{"compound": "monoclinic yttrium disilicate (010) on a cubic zirconium oxysulfide (100) substrate", "method": "ML-r²SCAN+rVV10 with HSE06 band edges", "valence band offset of the film with respect to the substrate [eV]": -1.91}
{"compound": "P63/mmc K3P(0001) on Ia-3 Ho2O3(110)", "method": "ML-r²SCAN+rVV10 with HSE06 band edges", "remark": "4f levels left out", "valence band offset of the film with respect to the substrate [eV]": 2.94}
{"compound": "cubic cesium fluoride (100) on an antiperovskite Sr3BiN(100) substrate, fit 3", "method": "ML-r²SCAN+rVV10 with HSE06 band edges", "valence band offset of the film with respect to the substrate [eV]": -6.15}
{"compound": "cubic potassium hexachlorostannate (100) on a tetragonal calcium molybdate (112) substrate", "method": "ML-r²SCAN+rVV10 with HSE06 band edges", "valence band offset of the film with respect to the substrate [eV]": 0.60}
{"compound": "rhombohedral scandium chloride (0001) on a rhombohedral Sb2TeSe2(0001) substrate", "method": "ML-r²SCAN+rVV10 with HSE06 band edges", "valence band offset of the film with respect to the substrate [eV]": -3.91}
{"compound": "P63mc BeO(10-10) on I41/amd TiO2(112)", "method": "ML-r²SCAN+rVV10 with HSE06 band edges", "valence band offset of the film with respect to the substrate [eV]": 0.32}
{"compound": "stannite silver zinc tin sulfide (001) on a hafnium oxide (001) [Pbca] substrate", "method": "ML-r²SCAN+rVV10 with HSE06 band edges", "valence band offset of the film with respect to the substrate [eV]": 3.55}
{"compound": "orthorhombic ruthenium diphosphide (010) on a cubic KHgF3(100) substrate", "method": "ML-r²SCAN+rVV10 with HSE06 band edges", "valence band offset of the film with respect to the substrate [eV]": 0.99}
{"compound": "tetragonal bismuth oxyiodide (001) on a cubic boron arsenide (111)A substrate, fit 3", "method": "ML-r²SCAN+rVV10 with HSE06 band edges", "valence band offset of the film with respect to the substrate [eV]": -2.08}
{"compound": "aragonite-type lanthanum borate (101) on a cubic indium antimonide (111)A substrate", "method": "ML-r²SCAN+rVV10 with HSE06 band edges", "valence band offset of the film with respect to the substrate [eV]": -3.71}
{"compound": "cubic gallium arsenide (110) on a tetragonal tellurium dioxide (101) substrate", "method": "ML-r²SCAN+rVV10 with HSE06 band edges", "valence band offset of the film with respect to the substrate [eV]": 2.42}
{"compound": "Fm-3m KCl(100) on I4/mmm Ba2ZnN2(001)", "method": "ML-r²SCAN+rVV10 with HSE06 band edges", "valence band offset of the film with respect to the substrate [eV]": -4.47}
{"compound": "trirutile magnesium tantalate (100) on an orthorhombic silicon disulfide (110) substrate", "method": "ML-r²SCAN+rVV10 with HSE06 band edges", "valence band offset of the film with respect to the substrate [eV]": -1.73}
{"compound": "I-42d CuInS2(110) on P63mc CdS(11-20)", "method": "ML-r²SCAN+rVV10 with HSE06 band edges", "valence band offset of the film with respect to the substrate [eV]": 1.09}
{"compound": "rhombohedral RbErS2(0001) on an orthorhombic antimony selenide (100) substrate", "method": "ML-r²SCAN+rVV10 with HSE06 band edges", "remark": "4f levels left out", "valence band offset of the film with respect to the substrate [eV]": 0.98}
{"compound": "orthorhombic strontium pyrotantalate (010) on a tetragonal praseodymium oxychloride (001) substrate", "method": "ML-r²SCAN+rVV10 with HSE06 band edges", "remark": "4f levels left out", "valence band offset of the film with respect to the substrate [eV]": 0.13}
{"compound": "cubic rubidium selenide (111) on a trigonal Mg3Nb6O11(10-10) substrate", "method": "ML-r²SCAN+rVV10 with HSE06 band edges", "valence band offset of the film with respect to the substrate [eV]": -1.74}
{"compound": "Pnma Ca2SiO4(100) on I-42d AgInS2(110)", "method": "ML-r²SCAN+rVV10 with HSE06 band edges", "valence band offset of the film with respect to the substrate [eV]": -1.72}
{"compound": "tetragonal barium titanate (100) on a cubic zirconia(110) substrate", "method": "ML-r²SCAN+rVV10 with HSE06 band edges", "valence band offset of the film with respect to the substrate [eV]": 0.19}
{"compound": "tetragonal AgYTe2(100) on a cubic barium selenide (100) substrate", "method": "ML-r²SCAN+rVV10 with HSE06 band edges", "valence band offset of the film with respect to the substrate [eV]": -0.12}
{"compound": "Pnma InSbS3(001) on I41/amd CaCrO4(100)", "method": "ML-r²SCAN+rVV10 with HSE06 band edges", "valence band offset of the film with respect to the substrate [eV]": 2.07}
{"compound": "Pnma YF3(010) on P63/mmc MoSe2(0001)", "method": "ML-r²SCAN+rVV10 with HSE06 band edges", "valence band offset of the film with respect to the substrate [eV]": -5.40}
{"compound": "tetragonal lanthanum oxytelluride (103) on a cubic cadmium selenide (110) substrate", "method": "ML-r²SCAN+rVV10 with HSE06 band edges", "valence band offset of the film with respect to the substrate [eV]": 0.64}
{"compound": "monoclinic zinc metavanadate (10-1) on a cubic barium sulfide (100) substrate", "method": "ML-r²SCAN+rVV10 with HSE06 band edges", "valence band offset of the film with respect to the substrate [eV]": -2.30}